ML-r²SCAN+U predicts that SrCoNbO5 [C2/c] has an effective hole mass of 4.3 m_e.
ML-r²SCAN, with HSE06's ε∞ predicts that orthorhombic Sm5Dy3O12 [I212121] has a static relative permittivity of 13.2.
ML-r²SCAN+U predicts that Ba2PtAs2O6 [C2/m] (at 300 K) has a κ_lat without phonon-isotope scattering of 1.77 W m-1 K-1.
ML-r²SCAN+rVV10 with HSE06 band edges gives a Cm ScAl3N4(010) [wurtzite (11-20)]/Cmc21 Al4CO4(110) junction a VBO (ScAl3N4 relative to Al4CO4) of 0.17 eV.
ML-r²SCAN+rVV10 predicts that P4/nmm ZrSiSe(001) on I4/mcm Fe2B(001) (remark: this method failed a lab check) has an interfacial work of separation of 1.47 J/m2.
ML-r²SCAN gives the Co–Si antisite pair in orthorhombic Co2SiO4 [Fddd] (charge: 0) an E_f (close antisite pair) of 2.83 eV.
ML-r²SCANh gives triclinic SrMgMo2O5 [P-1] a predicted Eg of 1.90 eV.
ML-r²SCAN gives orthorhombic Se2Co3Ni3 [Pmmm] a Drude plasma frequency of 3.14 eV.
ML-r²SCAN+rVV10 with HSE06 band edges gives Fm-3m Rb2S(110) on Fd-3m C(110), fit 3 a VBO (Rb2S relative to C) of 0.07 eV.
ML-r²SCAN+rVV10 with HSE06 band edges gives Pb(111) on TiO2-terminated SrTiO3(001) an n-type Schottky barrier height of 0.28 eV.
ML-r²SCAN gives the Ru–Pt antisite pair in orthorhombic RuPt [Pmma] (charge: 0) an E_f (close antisite pair) of 0.12 eV.
ML-r²SCAN with HSE06's shift gives hafnium zirconium lanthanum aluminum oxide glass (Hf0.55Zr0.23La0.15Al0.07O1.89) (remark: a learned potential made the glass; this method failed a lab check) a predicted Tauc band gap of 5.37 eV.
ML-r²SCAN+rVV10 with HSE06 band edges gives P4/nmm LaCuOSe(102) on I41/a SrMoO4(001) a VBO (LaCuOSe relative to SrMoO4) of 3.88 eV.
ML-HSE06 with spin–orbit coupling gives a Ga0.875Al0.125As/Mg0.125Zn0.875Se heterostructure, pseudomorphic on GaAs(001) (remark: this method failed a lab check) a CBO (Zn0.875Mg0.125Se relative to Al0.125Ga0.875As) of 0.01 eV.
ML-r²SCAN+rVV10 gives bilayer NiO(OSr)2 (remark: this method failed a lab check) a work of adhesion of 0.434 J/m2.
ML-r²SCAN+rVV10 with HSE06 band edges gives a chromium-on-cadmium substitution (Cr_{Cd}) in tetragonal Cd5TeS4 [I-4m2] (remark: further charges may be stable) a transition level ε(+1/0) measured from the VBM of 0.38 eV.
ML-r²SCAN on a learned potential's paths predicts that silver diffusing interstitially in rhombohedral AgGaS2 [R-3m] (path: the easiest) has a migration energy barrier of 0.08 eV.
ML-r²SCAN with HSE06's shift predicts that Se-Si-Te glass (27 at.% Si and 19 at.% Te, balance Se) (remark: a learned potential made the glass; this method failed a lab check) has a predicted Tauc band gap of 1.51 eV.
ML-r²SCAN predicts that Y4GaSi29Te2S2 [P2/m] has an intrinsic resistivity at 300 K of 48 micro-ohm cm.
ML-r²SCAN gives monoclinic Cs2Rb2HfO4 [C2/m] (temperature: 300) a mean κ_lat at 300 K with no phonon–isotope scattering (r2SCAN phonon BTE) of 0.69 W m-1 K-1.
ML-r²SCAN+rVV10 gives orthorhombic Ba2ScGaSe5 [Cmc21] a predicted Eg of 1.48 eV.
ML-HSE06 with spin–orbit coupling predicts that an Al0.5In0.5P/Al0.4375In0.5625As heterostructure, pseudomorphic on GaAs(001) (remark: this method failed a lab check) has a VBO (In0.5Al0.5P relative to In0.5625Al0.4375As) of -0.72 eV.
ML-r²SCAN predicts that silicon lanthanum yttrium oxide glass (Si0.57La0.25Y0.18O1.785) (remark: a learned potential made the glass) has a ΔEf of -3.30 eV atom⁻¹.
ML-HSE06 with spin–orbit coupling predicts that an InAs/AlSb0.3125As0.6875 heterostructure, pseudomorphic on InP0.75Sb0.25(001) (remark: this method failed a lab check) has a CBO (AlAs0.6875Sb0.3125 relative to InAs) of 0.94 eV.